- FeHfMnW (space group #216): ML-r2SCAN free-carrier plasma frequency 3.68 eV
- Al16La8PdPt12Zn3 (space group #115): ML-r2SCAN free-carrier plasma frequency 3.64 eV
- Al2AsOY6 (space group #164): ML-r2SCAN free-carrier plasma frequency 2.26 eV
- Mo2Ni3Pd12Pt (space group #166): ML-r2SCAN free-carrier plasma frequency 3.32 eV
- Er2Ga4La3 (space group #14): ML-r2SCAN free-carrier plasma frequency 1.45 eV
- BiGe4Pd3Sr2 (space group #115): ML-r2SCAN free-carrier plasma frequency 4.20 eV
- InMg2Ru9 (space group #166): ML-r2SCAN free-carrier plasma frequency 3.94 eV
- Hg5Pd2 (space group #127): ML-r2SCAN free-carrier plasma frequency 5.31 eV
- Bi2Pd3 (space group #72): ML-r2SCAN free-carrier plasma frequency 4.18 eV
- CoInRhSc (space group #216): ML-r2SCAN free-carrier plasma frequency 2.84 eV
- Ni3Rh2Ti (space group #191): ML-r2SCAN free-carrier plasma frequency 4.23 eV
- BaCu3Ru (space group #63): ML-r2SCAN free-carrier plasma frequency 2.88 eV